Estimates, from a fitted model

Columns: ML-estimated forbidden gap [electron-volts]; ML-estimated melting point [kelvin]; ML-estimated volume per atom [Å³/atom]; ML-estimated formation energy [eV/atom]
NdH₂Te₃O₂ is 1.6, 857, 19.14, -1.23
Ga₃AuTe₅ is 1.0, 1023, 29.5, -0.37
tristrontium dinitride is 1.0, 1527, 22.8, -0.70
Yb₀.₄Lu₀.₆VO₄ is 3.6, 2073, 12.93, -3.16
Tb₃In₃C₂O₁₁ is 4.1, 1785, 12.74, -2.55
CsNdSe₁.₈S₀.₂ is 2.9, 1632, 33.7, -2.00
InAs₀.₀₅Sb₀.₉₅ is 0.16, 810, 33.8, -0.16
O₀.₁S₀.₉ is 2.7, 350, 24.6, -0.16